1. TlP (0001) surface (P-3m1, trigonal): an ML model of the study of adsorption in HSE06+D4 (starting from r2SCAN's structures) H adsorption energy (HSE06+D4) 0.48 eV
2. Pt3AgAs4 (I4/mmm), (114) surface: ML-RPBE energy of nitrogen adsorption with the revised Perdew–Burke–Ernzerhof (RPBE) functional 1.46 eV
3. SrFe3Ge2 (0001) surface (P63/mmc, hexagonal): ML-r2SCAN r²SCAN ΔE_ads(F) -3.06 eV
4. Rh6AlSnSr (11-21) surface (P-6, hexagonal): ML-r2SCAN r²SCAN ΔE_ads(F) -1.30 eV
5. Ta4Co3Cs2 (0001) surface (R3m, rhombohedral): an ML model of the study of adsorption in HSE06 (starting from r2SCAN+rVV10's structures) E_ads(S) from HSE06 -1.27 eV
6. P12O25 (P21/m), (100) surface: an ML model of the study of adsorption in HSE06 (starting from r2SCAN's structures) E_ads(H) from HSE06 0.69 eV
7. La5SbTe4 (0001) surface (R-3m, rhombohedral): ML-r2SCAN NH3 adsorption energy (r2SCAN) -1.18 eV
8. ordered Mg0.5Zn0.5Pd (1 1 0) surface (Fm-3m, cubic): ML-r2SCAN r²SCAN ΔE_ads(C) 3.55 eV